Surrogate-model predictions

Co(0001) on RuO2(110) (rutile structure) | ML-r2SCAN+rVV10 (remark: this method has passed no lab check, and failed one on pairs that react) | reversible work per unit area to separate the interface into two free surfaces: 2.8 J/m^2
MgCl2 (0001) [P-3m1] deposited on MgH2 (100) [P4_2/mnm] | ML-r2SCAN+rVV10 | work per unit area to separate the interface into two free surfaces: 0.13 J/m^2
BaPd (010) [Cmcm] deposited on TaB2 (10-11) [P6/mmm] | ML-r2SCAN+rVV10 | work per unit area to separate the interface into two free surfaces: 1.37 J/m^2
GaBO3 (10-11) [R-3c] deposited on Mg2Sn (110) [Fm-3m] | ML-r2SCAN+rVV10 | work per unit area to separate the interface into two free surfaces: 1.37 J/m^2